Estimated by a model fitted to DFT

{"formula": "bulk hexagonal BN", "case": "C_B-La_B complex", "xc": "estimated HSE06", "complex binding energy for total charge -1 [eV]": 1.33}
{"formula": "Al2O3", "sg": "C2/m", "case": "+2 state of Ge interstitial, θ-phase", "xc": "estimated r2SCAN", "migration energy [eV]": 0.86}
{"formula": "monoclinic HfO2", "case": "Ca_Hf-Ni_i complex", "xc": "estimated HSE06", "pair binding energy for a Fermi level at the conduction band's bottom [eV]": -0.06}
{"formula": "β-Ga2O3", "case": "Si on Ga's site next to interstitial Mn", "xc": "ML-estimated HSE06", "remark": "shallow levels aren't counted", "+3/+2 transition level relative to the CBM (downward) [eV]": 1.91}
{"formula": "SiC", "sg": "F-43m", "case": "interstitially diffusing As carrying total charge -1, 3C", "xc": "surrogate r2SCAN", "activation energy for migration [eV]": 1.74}
{"formula": "fluorite CeO2", "case": "Ge on Ce's site next to Sc on Ce's site", "xc": "ML-predicted HSE06", "remark": "shallow levels aren't counted", "+2/+1 thermodynamic level (from VBM) [eV]": 0.6}
{"formula": "rutile SnO2", "case": "nearest-neighbour pair of substitutional Ca on the Sn site and substitutional W on the Sn site", "xc": "ML-estimated HSE06", "reaction energy gain for Ca_Sn(-1) + W_Sn(+2) → Ca_Sn–W_Sn(+1) [eV]": 1.57}
{"formula": "monoclinic ZrO2", "sg": "P21/c", "case": "interstitial Co next to interstitial F", "xc": "surrogate HSE06", "binding energy of the -1 complex [eV]": 0.3}
{"formula": "zinc-blende GaP", "case": "substitutional arsenic on the gallium sublattice next to a sodium atom at an interstitial site", "xc": "ML-estimated HSE06", "binding energy associated with As_Ga(+1) + Na_i(+1) → As_Ga–Na_i(+2) [eV]": -0.29}
{"formula": "Si", "sg": "Fd-3m", "case": "Zr_i, q = +2, diamond-cubic", "xc": "ML-predicted HSE06", "migration energy [eV]": 1.9}
{"formula": "cubic Y2O3", "sg": "Ia-3", "case": "substitutional Zn on the Y sublattice paired with a H atom at an interstitial site", "xc": "ML-estimated HSE06", "binding energy (positive if they attract) (Zn_Y(-1) + H_i(-1) → Zn_Y–H_i(-2)) [eV]": -0.03}
{"formula": "α-quartz SiO2", "sg": "P3221", "case": "calcium at a silicon site next to substitutional lithium on the silicon sublattice", "xc": "surrogate HSE06", "binding energy at E_F = mid-gap [eV]": 0.99}
{"formula": "β-Si3N4", "sg": "P63/m", "case": "nearest-neighbour configuration of S substituting for N and one O atom in an interstitial position", "xc": "ML-estimated HSE06", "remark": "shallow levels aren't counted", "location of ε(-1/-3) above the valence band edge [eV]": 5.61}
{"formula": "α-quartz GeO2", "sg": "P3121", "case": "Sb at a Ge site next to Ta substituting for Ge", "xc": "ML-estimated HSE06", "remark": "shallow levels aren't counted", "+2/+1 charge-state transition energy above the VBM [eV]": 3.78}
{"formula": "diamond-cubic Ge", "sg": "Fd-3m", "case": "Te atom occupying a Ge site beside Au replacing a Ge atom", "xc": "ML-HSE06", "binding energy with the Fermi level at the conduction band's bottom [eV]": 1.66}
{"formula": "TiO2", "sg": "P42/mnm", "case": "mobile interstitial Re with charge +2, rutile", "xc": "ML-estimated r2SCAN", "kinetic barrier to long-range diffusion [eV]": 2.02}
{"formula": "zinc-blende BAs", "case": "As on B's site next to Ti on B's site", "xc": "estimated HSE06", "binding energy (positive if they attract) (As_B(0) + Ti_B(0) → As_B–Ti_B(0)) [eV]": 0.34}
{"formula": "bixbyite In2O3", "sg": "Ia-3", "case": "Ca_In-Te_O pair", "xc": "ML-estimated HSE06", "remark": "shallow levels aren't counted", "transition level below conduction band (+3/+1) [eV]": 1.32}
{"formula": "zinc-blende CdTe", "case": "C occupying one Te site in the first coordination shell of the N interstitial", "xc": "ML-predicted HSE06", "remark": "shallow levels aren't counted", "transition level below conduction band (+2/+1) [eV]": 1.49}
{"formula": "B4 ZnO", "case": "complex of substitutional carbon on the zinc sublattice and a beryllium interstitial", "xc": "ML-predicted HSE06", "remark": "shallow levels aren't counted", "transition level for +1/0 relative to the VBM [eV]": 2.27}
{"formula": "α-GaN", "case": "Al_Ga-Y_Ga complex", "xc": "estimated HSE06", "energy released by the reaction Al_Ga(0) + Y_Ga(0) → Al_Ga–Y_Ga(0) [eV]": 0.03}
{"formula": "ZnSe", "sg": "F-43m", "case": "interstitial Au atom with charge +1, zinc-blende", "xc": "ML-predicted r2SCAN", "energy barrier for diffusion (excluding formation) [eV]": 0.45}
{"formula": "wurtzite AlN", "sg": "P63mc", "case": "Sc on the Al site beside P on the Al site", "xc": "ML-predicted HSE06", "fixed-charge binding energy (q = 0) [eV]": 0.49}